{"compound": "monoclinic TaAlRa₂O₆", "space_group": "C2/m, No. 12", "method": "ML-DFT-r2SCAN", "vibrational free energy (1000 K) [meV/atom]": -255}
{"compound": "cubic PbCr₃N", "space_group": "Pm3̄m, No. 221", "method": "ML-DFT-r2SCAN", "vibrational free energy (1000 K) [meV/atom]": -340}
{"compound": "monoclinic SiCO₄", "space_group": "C2, No. 5", "method": "ML-r2SCAN+rVV10", "vibrational free energy (1000 K) [meV/atom]": -91}
{"compound": "monoclinic Au₂UCl₂", "space_group": "C2/m, No. 12", "method": "ML-r2SCAN+rVV10", "vibrational free energy (1000 K) [meV/atom]": -514}
{"compound": "hexagonal ThLiKF₆", "space_group": "P6̄m2, No. 187", "method": "ML-DFT-r2SCAN", "vibrational free energy (1000 K) [meV/atom]": -307}
{"compound": "Ba8Sr12Te5S15", "space_group": "Cmmm", "method": "ML-r2SCAN+rVV10", "vibrational free energy (1000 K) [meV/atom]": -454}
{"compound": "MoO(SeO4)", "space_group": "P-1", "method": "ML-r2SCAN+U", "vibrational free energy (1000 K) [meV/atom]": -209}
{"compound": "tetragonal ScCuSbO₆", "space_group": "P4₂nm, No. 102", "method": "ML-r2SCAN+U", "vibrational free energy (1000 K) [meV/atom]": -192}
{"compound": "SrRh2Ge2", "space_group": "I4/mmm", "method": "ML-DFT-r2SCAN", "vibrational free energy (1000 K) [meV/atom]": -394}
{"compound": "tetragonal Tl₂Se", "space_group": "P4/nmm, No. 129", "method": "ML-r2SCAN+rVV10", "vibrational free energy (1000 K) [meV/atom]": -648}
{"compound": "orthorhombic YBr₃", "space_group": "Cmcm, No. 63", "method": "ML-r2SCAN+rVV10", "vibrational free energy (1000 K) [meV/atom]": -480}
{"compound": "monoclinic IrNi₃Ge₄", "space_group": "Pm, No. 6", "method": "ML-DFT-r2SCAN", "vibrational free energy (1000 K) [meV/atom]": -371}